{"formula": "Ta2Zr2C3", "sg": "#166", "xc": "ML-DFT (r2SCAN)", "mean linear thermal expansion at 300 K [ppm/K]": 5.0}
{"formula": "amorphous Si73Ge27 oxynitride with 52% N", "xc": "ML-r²SCAN+rVV10", "remark": "a learned potential made the glass", "Young's modulus [GPa]": 145}
{"formula": "Au3Rh2Ni3Hf2", "sg": "#139", "xc": "ML-DFT (r2SCAN)", "bulk modulus [GPa]": 190}
{"formula": "glassy silicon aluminum oxynitride (Si0.92Al0.08O1.761N0.133)", "xc": "ML-DFT (r2SCAN)", "remark": "a learned potential made the glass", "formation energy [eV/atom]": -2.76}
{"formula": "scheelite-type zirconium orthogermanate", "case": "aluminum at the zirconium position (AlZr), in the growth that favours it most", "xc": "ML-r²SCAN with HSE06 band edges", "remark": "further charges may be stable", "formation energy with Fermi level in mid gap [eV]": 1.75}
{"formula": "diamond (110) with a Pd2Ga overlayer", "xc": "ML-DFT (r2SCAN)", "interface energy [J/m²]": 4.75}
{"formula": "K2Na8Zn3Sn2P8", "sg": "Cm", "xc": "ML-r²SCAN+rVV10", "bulk modulus [GPa]": 36.8}
{"formula": "interface between Ag (111) and sinoite-structured Si2N2O (110)", "xc": "ML-r²SCAN+rVV10", "remark": "this method failed a lab check", "work of separation [J/m²]": 1.19}